Surrogate-model predictions

{"compound": "polar orthorhombic hafnium oxide", "system": "Cr_i migration, +1 charge state", "method": "ML-estimated r2SCAN meta-GGA", "migration barrier [eV]": 2.63}